Estimates, from a fitted model

# ML-estimated volume per atom V₀ [Å³ per atom]; ML-estimated formation enthalpy per atom [eV atom⁻¹]; ML-estimated modulus of elasticity [GPa]; ML-estimated shear modulus [GPa]; ML-estimated Debye θ [K]
TmNiB4 (Pbam) | 9.59 -0.61 339 140 636
MgSeO<sub>4</sub> | 12.03 -1.67 111 46 482
La(BiO<sub>2</sub>)<sub>3</sub> | 16.79 -1.86 86 33 255
CrC<sub>6</sub>S<sub>6</sub> | 22.0 0.24 17.7 6.9 220
BAgC<sub>5</sub>H<sub>5</sub>OF<sub>3</sub> | 11.14 -0.73 13.3 5.2 217
MnH10SeO9 | 9.49 -1.11 29.3 11 336
GaAlS<sub>3</sub> | 21.5 -1.20 63 24 334
KMoB5O12F | 12.82 -2.43 59 23 405
RbGe<sub>2</sub>Se<sub>7</sub> | 29.0 -0.44 24.2 9 161
InTc2Sn2 | 19.46 -0.03 160 62 293
MgAgI4SFO6 | 21.0 -1.12 29.5 11 183
Tl<sub>6</sub>In<sub>2</sub>Pb<sub>3</sub>O<sub>15</sub> | 14.72 -1.08 100 38 245
Ag<sub>2</sub>As<sub>2</sub>H<sub>2</sub>O<sub>7</sub> | 12.35 -1.08 41.0 15 246
Zn<sub>3</sub>AsN | 14.75 -0.17 130 53 345
Y4PtYb | 29.2 -0.55 60 22 190
Rb<sub>2</sub>InN<sub>2</sub> | 23.3 -0.04 41.3 16 206